Surrogate-model predictions

[surrogate r2SCAN] ZrSiO4 (I41/amd), Ta migration by the interstitial mechanism, zircon-type, charge +2: hopping barrier for long-range diffusion = 0.52 eV
[ML-r2SCAN] Rh (Fm-3m), Pt(Rh) diffusing via V(Rh), fcc: migration barrier = 1.91 eV
[ML-HSE06] YF3 (Pnma), bismuth migration by the interstitial mechanism, orthorhombic, charge +1: long-range migration barrier = 0.97 eV
[estimated r2SCAN] SiO2 (P3221), Sr on interstitial sites [+2], α-quartz: migration barrier = 0.4 eV
[ML-HSE06] ZrO2, Cl(O) diffusing via V(O) carrying total charge -1, tetragonal: activation energy for migration = 2.89 eV
[ML-estimated r2SCAN] zinc-blende ZnS, interstitial As atoms [+3]: rate-limiting migration barrier = 1.34 eV
[ML-predicted r2SCAN] La2O3, C_int with charge +2, hexagonal: migration enthalpy = 1.41 eV
[estimated r2SCAN] AlAs, +1 state of interstitially diffusing Co, zinc-blende: migration barrier = 0.6 eV
[ML-r2SCAN] Y3Al5O12, interstitial Pd atom, q = 0, garnet: migration enthalpy = 0.58 eV
[surrogate HSE06] LiTaO3 (R3c), vacancy-mediated Se diffusion, rhombohedral, on O's site, paired with a vacancy of O, charge 0: migration barrier = 3.55 eV
[surrogate HSE06] CdTe (F-43m), interstitial Zr diffusion, zinc-blende, charge +2: rate-limiting migration barrier = 1.31 eV
[surrogate r2SCAN] bulk 2H-WSe2, +2 state of Ta_i: migration barrier = 1.82 eV